RbLu2NbO6 (space group R-3) by ML-PBE0 -> high-frequency dielectric constant ε∞ 3.19
SrSmInSeS3 (space group Pnma), V_{S}[0] center, sulfur-rich environment by ML-r2SCAN+rVV10 -> defect formation enthalpy ΔHf 2.63 eV